selenium trioxide (SeO3) (Pc, no. 7) by ML-r2SCAN and r2SCAN+rVV10 → low-frequency dielectric constant 6.53
Ta2Ba2O7 (Cmcm, no. 63) by ML-r2SCAN → low-frequency dielectric constant 50.4
ordered K1.5Li0.5NpTe3 (C2/m, no. 12) by ML-r2SCAN → low-frequency dielectric constant 13.1
Fe2Ge2O7 (Cm, no. 8) by ML-r2SCAN+U and HSE06 → low-frequency dielectric constant 11.0
VLiK2S4 (Fddd, no. 70) by ML-r2SCAN and r2SCAN+rVV10 → low-frequency dielectric constant 7.5
CaBa2As2 (Cmc2_1, no. 36) by ML-r2SCAN and r2SCAN+rVV10 → low-frequency dielectric constant 15.5
K5Te3 (I4/m, no. 87) by ML-HSEsol → low-frequency dielectric constant 8.1
Hg2Cu3BaO6 (Cm, no. 8) by ML-r2SCAN+U and HSE06 → low-frequency dielectric constant 9.7